Machine-learning estimates for materials that may not exist

Task: estimate the ML model of a dielectric-dependent hybrid+SOC result for β-Al0.75In0.5Ga0.75O3/β-Al1.5Ga0.5O3 on β-Al1.5Ga0.5O3(010) (remark: this method failed a lab check).
Answer: barrier height for electrons going from β-Al0.75In0.5Ga0.75O3 to β-Al1.5Ga0.5O3 1.79 eV

Q: What does an ML model of a dielectric-dependent hybrid+SOC give for the β-Al1.5Ga0.5O3/β-Al0.75In0.5Ga0.75O3 heterojunction on a (−201) β-Al0.75In0.5Ga0.75O3 substrate (remark: this method failed a lab check)?
A: The barrier height for electrons going from β-Al1.5Ga0.5O3 to β-Al0.75In0.5Ga0.75O3 is -0.83 eV.

Q: What does an ML model of a dielectric-dependent hybrid+SOC give for the La0.5Bi0.5ScO3/calcium titanate heterojunction on a (001) LaScO3 substrate (remark: this method failed a lab check)?
A: The barrier height for electrons going from La0.5Bi0.5ScO3 to CaTiO3 is -0.85 eV.

Task: estimate the ML model of a dielectric-dependent hybrid+SOC result for β-Al1.5In0.5O3/β-AlGaO3 on β-Al1.25In0.5Ga0.25O3(010) (remark: this method failed a lab check).
Answer: barrier height for electrons going from β-Al1.5In0.5O3 to β-AlGaO3 0.26 eV

Task: estimate the ML model of a dielectric-dependent hybrid+SOC result for Sr0.5Pb0.5SnO3/SrSnO3 on PrScO3(001) (remark: this method failed a lab check).
Answer: barrier height for electrons going from Sr0.5Pb0.5SnO3 to SrSnO3 -0.11 eV

Task: estimate the ML model of a dielectric-dependent hybrid+SOC result for the Ba0.5Sr0.5Zr0.5Ti0.5O3/barium stannate heterojunction on a (001) BaSnO3 substrate (remark: this method failed a lab check).
Answer: barrier height for electrons going from Ba0.5Sr0.5Zr0.5Ti0.5O3 to BaSnO3 -1.56 eV

Q: What does an ML model of a dielectric-dependent hybrid+SOC give for BiScO3/Sr0.5Pb0.5Zr0.5Ge0.5O3 on AgNbO3(001) (remark: this method failed a lab check)?
A: The barrier height for electrons going from BiScO3 to Sr0.5Pb0.5Zr0.5Ge0.5O3 is 0.65 eV.

Q: What does an ML model of a dielectric-dependent hybrid+SOC give for the lanthanum aluminate/lanthanum gallate heterojunction on a (001) KTa0.5Nb0.5O3 substrate (remark: this method failed a lab check)?
A: The barrier height for electrons going from LaAlO3 to LaGaO3 is 0.17 eV.